Output of a DFT surrogate for known or invented materials:

Calculations on Cu1 Ga5 O8 (F-43m, #216) with ML-r2SCAN+U yield an estimated band gap of 0.00 eV.